Compound  Space group  System  Functional  Remark  Result
Ca$_2$Ge$_7$O$_{16}$  P$\bar{4}$b2, tetragonal  Li at the Ca position, in the growth that favours it most  ML-r2SCAN with HSE06 band edges  further charges may be stable  defect formation energy with E$_F$ halfway between the VBM and CBM 1.21 eV
BaBi2ZrO6  R3  Zr vacancy, in the growth that favours it most  ML-r2SCAN with HSE06 band edges  further charges may be stable  defect formation energy with E$_F$ halfway between the VBM and CBM 0.18 eV
MgZnSn$_2$As$_4$  I$\bar{4}$, tetragonal  Al at the Zn position, in the growth that favours it most  ML-r2SCAN+rVV10 with HSE06 band edges  further charges may be stable  defect formation energy with E$_F$ halfway between the VBM and CBM -0.02 eV
O$_2$Si  Fm$\bar{3}$m, cubic  Si monovacancy, in the growth that favours it most  ML-r2SCAN with HSE06 band edges  further charges may be stable  defect formation energy with E$_F$ halfway between the VBM and CBM 6.52 eV
LiCd$_3$GaS$_5$  P1, triclinic  antisite Cd on the Li sublattice, in the growth that favours it most  ML-r2SCAN with HSE06 band edges  further charges may be stable  defect formation energy with E$_F$ halfway between the VBM and CBM -0.49 eV
Sr2SnO4  I-42d  interstitial Sr, in the growth that favours it most  ML-r2SCAN with HSE06 band edges  further charges may be stable  defect formation energy with E$_F$ halfway between the VBM and CBM 1.63 eV
B$_2$SSe$_2$  I4$_1$md, tetragonal  Se interstitial, in the growth that favours it most  ML-r2SCAN+rVV10 with HSE06 band edges  further charges may be stable  defect formation energy with E$_F$ halfway between the VBM and CBM 2.92 eV
Y$_2$O$_3$  Pnma, orthorhombic  interstitial Cl, in the growth that favours it most  ML-r2SCAN with HSE06 band edges  further charges may be stable  defect formation energy with E$_F$ halfway between the VBM and CBM 4.76 eV
YCuSe$_2$  C2/m, monoclinic  Ba at the Y position, in the growth that favours it most  ML-r2SCAN with HSE06 band edges  further charges may be stable  defect formation energy with E$_F$ halfway between the VBM and CBM 0.83 eV
Zn$_4$Te$_3$Se  P$\bar{4}$3m, cubic  interstitial B  an ML model of the study of a defect (r2SCAN+rVV10, against HSE06's band edges)  further charges may be stable  defect formation energy at mid-gap under the most favorable growth conditions 4.39 eV
Ag$_4$CdGe$_2$S$_7$  Cc, monoclinic  S monovacancy, in the growth that favours it most  ML-r2SCAN with HSE06 band edges  further charges may be stable  defect formation energy with E$_F$ halfway between the VBM and CBM 0.93 eV
NaZnPO$_4$  P2$_1$/c, monoclinic  N at the O position, in the growth that favours it most  ML-r2SCAN with HSE06 band edges  further charges may be stable  defect formation energy with E$_F$ halfway between the VBM and CBM 2.34 eV